All results below come from a machine-learned surrogate that estimates what the named method would give; none is a calculation or measurement. Some random noise has been added.

For a single As4V defect in Ge (Fd-3m) with Zr at an interstitial site attached, we find the surrogate HSE06 sequential binding energy (energy with which the preformed neutral cluster holds one further neutral interstitial) to be 1.6 eV.
Going by surrogate HSE06, the overall binding energy for a dopant-vacancy complex of composition SeBe3V in germanium (remark: all defects neutral) should be about 4.22 eV.
For the first-neighbour pair formed by the W-on-Si substitution and W at an interstitial site in SiGe (F-43m), the pairing energy (isolated neutral defects minus neutral pair, positive if bound) expected from surrogate HSE06 is about 2.2 eV.
The surrogate HSE06 data give the binding energy for a single F interstitial and Sc occupying one Si site side by side in SiGe, ordered as zinc blende (the real alloy is random) (remark: all defects neutral) as about 1.2 eV.
Here the binding energy (separated minus paired, all defects neutral) for a complex of the S interstitial and Ni at an interstitial site at nearest-neighbour separation in SiGe, ordered as zinc blende (the real alloy is random) is given by surrogate HSE06 as 1.4 eV.
If you need the interstitial trapping energy (energy before capture minus energy after, neutral charge states throughout) for the Ag_i defect trapped by a single Te4V defect in Ge, surrogate HSE06 gives 1.21 eV.
For interstitial Al and a single Na interstitial side by side in SiGe, ordered as zinc blende (the real alloy is random), we find the surrogate HSE06 pair binding energy (energy of the isolated neutral defects minus that of the neutral pair) to be about 1.0 eV.
Property: interstitial binding energy (relative to the existing neutral cluster and a distant neutral interstitial, positive if bound); system: an interstitial Cu atom held at a cluster of three S substituted next to a vacancy in Si; surrogate HSE06 value: 1.80 eV.
Property: pair binding strength (energy by which the neutral pair lies below its separate neutral constituents); system: Zn at a site normally held by Si and Sn at a site normally held by Si side by side in SiGe, ordered as zinc blende (the real alloy is random); surrogate HSE06 value: 0.5 eV.
The entry for an interstitial Pt atom with a single Fe atom replacing Si as its nearest neighbour in Si (Fd-3m) records the surrogate HSE06 pair stabilization energy (energy saved by combining two neutral defects into a neutral complex) as 1.8 eV.
The surrogate HSE06 value of the pair dissociation energy (energy needed to split the neutral pair into isolated neutral defects) for the W_Ge substitutional defect and Ru at a site normally held by Ge on neighbouring sites in SiGe is about 0.0 eV.
Q: What is the surrogate HSE06 pair stabilization energy (energy saved by combining two neutral defects into a neutral complex) for vanadium on a host lattice site directly beside Be on the Si sublattice in silicon? A: 1.3 eV.
In the surrogate HSE06 description of a monovacancy with four S substituted in its first shell in Si after capturing an extra Zr atom between lattice sites, the trap binding energy (last interstitial only, all species neutral, positive if trapped) is about 2.08 eV.
What does surrogate HSE06 give for the neutral binding energy (referenced to the two isolated neutral defects, positive if pairing is favoured) of Au on the Ge sublattice as a nearest neighbour of the Ba_Si substitutional defect in SiGe, ordered as zinc blende (the real alloy is random)? 1.19 eV.
The total association energy (energy released when the vacancy and all dopants come together, all species neutral) obtained with surrogate HSE06 for a dopant-vacancy complex of composition BeTeV in germanium is 3.3 eV.
For a system consisting of germanium with one Co atom in place of a host Ge atom sitting right next to Fe at a site normally held by Ge (remark: all defects neutral), the surrogate HSE06 defect-defect binding energy is about 0.5 eV.
Within the surrogate HSE06 approximation, the defect-pair binding energy for Se substituting for Si as a nearest neighbour of one vanadium atom in an interstitial position in silicon (remark: all defects neutral) takes the value 0.8 eV.
